All values below are estimates from a machine-learned model of what the named method would give, not calculations or measurements. Some random noise has been added.

Result for the Co(0001)/ScPO4(100) (zircon structure) boundary decorated with 2/3 ML of P (remark: not checked against measurements), ML-estimated r2SCAN level, interfacial work of separation (both surfaces relaxed, impurity retained by the one that binds it more strongly): 0.04 J/m².
If ML-estimated r2SCAN is used for interstitial Ta at the interface of SiGe(110) with an overlayer of Pt (remark: an idealized interface), the resulting segregation energy is about -2.5 eV.
For the 1NN complex of H substituting for Ge with one Co atom in an interstitial position in germanium, the pair binding strength (energy by which the neutral pair lies below its separate neutral constituents) expected from ML-estimated HSE06 is 2.2 eV.
The ML-estimated r2SCAN prediction for the relaxed work of separation (cost per unit area of detaching the film, with the impurity on the more favourable face) of Sn(100) deposited over an amount of O equivalent to 3/4 ML on B-ended aluminium diboride-type ScB2(11-21) (remark: not checked against measurements) is 0.5 J/m².
In the case of the vanadium interstitial paired with a single Bi atom replacing C at nearest-neighbour distance in 4H-SiC (remark: all defects neutral), the pair binding energy from ML-estimated HSE06 is 0.28 eV.
The dopant segregation energy (best interface site relative to the semiconductor interior, negative if the interface is preferred) that ML-estimated r2SCAN assigns to the Pd_i defect at the interface between Pd2Si and Ge(111) (remark: an idealized interface) is -1.9 eV.
The table lists the ML-estimated r2SCAN segregation energy (negative when the best interface site is more stable than a site inside the semiconductor) for Mn at an interstitial site at the interface of SiGe(110) with an overlayer of TaSi2 (remark: an idealized interface) as about -3.00 eV.
For a dopant-vacancy complex of composition AsBeV in Ge (Fd-3m), ML-estimated HSE06 gives the total binding energy (energy released on assembling the neutral cluster from isolated neutral defects) as 2.2 eV.
Checked the ML-estimated HSE06 pair binding strength (energy by which the neutral pair lies below its separate neutral constituents) for a single Ag interstitial adjacent to interstitial Fe in SiGe, ordered as zinc blende (the real alloy is random) and got 0.5 eV.
For a system consisting of one Cu atom in place of a host Si atom as a nearest neighbour of the Br-on-Si substitution in silicon, the ML-estimated HSE06 pair binding energy (neutral charge states, negative if unbound) is 2.86 eV.
Q: What is the ML-estimated r2SCAN segregation energy (energy change on moving the dopant from inside the semiconductor to its most stable interface site) for the Al interstitial in the interfacial region of TaB2/SiGe(110) (remark: an idealized interface)? A: -2.9 eV.
